# Neural-network predictions

[ML-HSE06 + spin-orbit coupling] Ge0.875Si0.125–Sn0.0625Si0.9375 heterointerface, coherently strained to (110)-oriented Si (remark: this method failed a lab check): valence-band offset (Si0.125Ge0.875 minus Si0.9375Sn0.0625) = 0.7 eV
[ML-HSE06 + spin-orbit coupling] In0.125Al0.625Ga0.25N–Al0.9375In0.0625N heterointerface, coherently strained to (0001)-oriented In0.0625Al0.9375N (remark: this method failed a lab check): valence-band offset (In0.125Al0.625Ga0.25N minus In0.0625Al0.9375N) = 0.4 eV
[ML-HSE06 + spin-orbit coupling] In0.6875Ga0.3125As0.6875P0.3125–Al0.9375Ga0.0625As0.375Sb0.625 heterointerface, coherently strained to (001)-oriented In0.25Ga0.75As (remark: this method failed a lab check): valence-band offset (In0.6875Ga0.3125As0.6875P0.3125 minus Al0.9375Ga0.0625As0.375Sb0.625) = -0.3 eV
[ML-HSE06 + spin-orbit coupling] GaAs–AlN heterointerface, coherently strained to (0001)-oriented GaN (remark: this method failed a lab check): valence-band offset (GaAs minus AlN) = 1.7 eV
[ML-HSE06 + spin-orbit coupling] GaSb0.8125P0.1875–In0.125Al0.5Ga0.375As0.25P0.75 heterointerface, coherently strained to (001)-oriented In0.25Al0.75As (remark: this method failed a lab check): valence-band offset (GaP0.1875Sb0.8125 minus In0.125Al0.5Ga0.375As0.25P0.75) = 1.2 eV
[ML-HSE06 + spin-orbit coupling] GaSb0.4375As0.5625–ZnTe0.9375Se0.0625 heterointerface, coherently strained to (001)-oriented InP (remark: this method failed a lab check): valence-band offset (GaAs0.5625Sb0.4375 minus ZnSe0.0625Te0.9375) = 0.4 eV
[ML-HSE06 + spin-orbit coupling] Si0.0625Ge0.9375/Al0.6875Ga0.3125As0.9375P0.0625 on Si(001) (remark: this method failed a lab check): valence-band offset (Si0.0625Ge0.9375 minus Al0.6875Ga0.3125As0.9375P0.0625) = 1.0 eV
[ML-HSE06 + spin-orbit coupling] In0.25Al0.6875Ga0.0625P–Mg0.6875Cd0.3125S heterointerface, coherently strained to (001)-oriented GaAs (remark: this method failed a lab check): valence-band offset (In0.25Al0.6875Ga0.0625P minus Cd0.3125Mg0.6875S) = 1.4 eV
[ML-HSE06 + spin-orbit coupling] In0.875Al0.125As0.6875P0.3125–AlSb0.875As0.125 heterointerface, coherently strained to (001)-oriented GaSb (remark: this method failed a lab check): valence-band offset (In0.875Al0.125As0.6875P0.3125 minus AlAs0.125Sb0.875) = -0.2 eV
[ML-HSE06 + spin-orbit coupling] Ga0.3125In0.6875As–InAs heterointerface, coherently strained to (001)-oriented GaSb (remark: this method failed a lab check): valence-band offset (In0.6875Ga0.3125As minus InAs) = 0.1 eV
[ML-HSE06 + spin-orbit coupling] Ge0.5Si0.5–Sn0.0625Si0.9375 heterointerface, coherently strained to (110)-oriented GaAs (remark: this method failed a lab check): valence-band offset (Si0.5Ge0.5 minus Si0.9375Sn0.0625) = 0.2 eV
[ML-HSE06 + spin-orbit coupling] ZnTe–GaP0.0625As0.9375 heterointerface, coherently strained to (001)-oriented In0.25Al0.75As (remark: this method failed a lab check): valence-band offset (ZnTe minus GaAs0.9375P0.0625) = 0.1 eV
[ML-HSE06 + spin-orbit coupling] Cd0.5625Zn0.4375Se–Al0.25Ga0.75As0.0625Sb0.9375 heterointerface, coherently strained to (001)-oriented In0.9375Al0.0625P (remark: this method failed a lab check): valence-band offset (Zn0.4375Cd0.5625Se minus Al0.25Ga0.75As0.0625Sb0.9375) = -1.6 eV
[ML-HSE06 + spin-orbit coupling] In0.1875Ga0.8125As0.6875Sb0.3125–Cd0.6875Mg0.3125S0.1875Se0.8125 heterointerface, coherently strained to (001)-oriented InP (remark: this method failed a lab check): valence-band offset (In0.1875Ga0.8125As0.6875Sb0.3125 minus Cd0.6875Mg0.3125S0.1875Se0.8125) = 1.4 eV
[ML-HSE06 + spin-orbit coupling] Ga0.1875Al0.8125N–Al0.625In0.375N heterointerface, coherently strained to (0001)-oriented AlN (remark: this method failed a lab check): valence-band offset (Al0.8125Ga0.1875N minus In0.375Al0.625N) = -0.8 eV
[ML-HSE06 + spin-orbit coupling] Ga0.125In0.875As–InP heterointerface, coherently strained to (001)-oriented GaAs0.375Sb0.625 (remark: this method failed a lab check): valence-band offset (In0.875Ga0.125As minus InP) = 0.5 eV
[ML-HSE06 + spin-orbit coupling] In0.8125Ga0.1875As0.6875P0.3125–GaSb heterointerface, coherently strained to (001)-oriented InP (remark: this method failed a lab check): valence-band offset (In0.8125Ga0.1875As0.6875P0.3125 minus GaSb) = -0.9 eV
[ML-HSE06 + spin-orbit coupling] In0.5Al0.5As0.875P0.125–In0.875Ga0.125As0.5P0.5 heterointerface, coherently strained to (001)-oriented InP (remark: this method failed a lab check): valence-band offset (In0.5Al0.5As0.875P0.125 minus In0.875Ga0.125As0.5P0.5) = -0.1 eV
[ML-HSE06 + spin-orbit coupling] Al0.875Ga0.125As0.1875Sb0.8125–GaSb heterointerface, coherently strained to (001)-oriented ZnTe (remark: this method failed a lab check): valence-band offset (Al0.875Ga0.125As0.1875Sb0.8125 minus GaSb) = -0.5 eV
[ML-HSE06 + spin-orbit coupling] Al0.0625Ga0.9375As0.5625Sb0.4375–In0.6875Al0.25Ga0.0625As0.9375Sb0.0625 heterointerface, coherently strained to (110)-oriented In0.17Ga0.83As (remark: this method failed a lab check): valence-band offset (Al0.0625Ga0.9375As0.5625Sb0.4375 minus In0.6875Al0.25Ga0.0625As0.9375Sb0.0625) = 0.3 eV
[ML-HSE06 + spin-orbit coupling] Ga0.25Al0.75N–Al0.9375In0.0625N heterointerface, coherently strained to (0001)-oriented AlN (remark: this method failed a lab check): valence-band offset (Al0.75Ga0.25N minus In0.0625Al0.9375N) = 0.0 eV
[ML-HSE06 + spin-orbit coupling] In0.4375Al0.375Ga0.1875As/In0.5625Al0.4375As on Ge(001) (remark: this method failed a lab check): valence-band offset (In0.4375Al0.375Ga0.1875As minus In0.5625Al0.4375As) = 0.0 eV
[ML-HSE06 + spin-orbit coupling] Hg0.4375Zn0.5625S0.875Te0.125–Mg0.125Cd0.875S heterointerface, coherently strained to (110)-oriented GaAs (remark: this method failed a lab check): valence-band offset (Hg0.4375Zn0.5625S0.875Te0.125 minus Cd0.875Mg0.125S) = 0.6 eV
[ML-HSE06 + spin-orbit coupling] Ga0.4375Al0.5625N–Mg0.375Cd0.25Zn0.375O heterointerface, coherently strained to (0001)-oriented GaN (remark: this method failed a lab check): valence-band offset (Al0.5625Ga0.4375N minus Mg0.375Cd0.25Zn0.375O) = -0.2 eV